At the ML-r2SCAN level, the Mn(11-20) surface [No. 194] shows a surface energy per unit area of 1.7 J/m². At the ML-r2SCAN level, the Ni5CoGe3(0001) surface [No. 193] shows a surface energy per unit area of 1.4 J/m². At the ML-r2SCAN level, the Cu2BaAs2(001) surface [No. 139] shows a surface energy per unit area of 0.7 J/m². At the ML-r2SCAN level, the ZrTi2B6(10-17) surface [No. 166] shows a surface energy per unit area of 3.2 J/m². According to ML-r2SCAN, the Pt2Pd6Fe(310) surface [No. 136] has a surface energy per unit area of 1.8 J/m². According to ML-r2SCAN, the (331) surface of LuPd7 [Fm-3m] has a surface energy per unit area of 1.7 J/m². At the ML-r2SCAN+rVV10 level, the (021) surface of C14H11FN2O3 [Cc] shows a surface energy per unit area of 0.2 J/m². At the ML-r2SCAN level, the (001) surface of Y4Ga2S9 [P21/c] shows a surface energy per unit area of 0.7 J/m².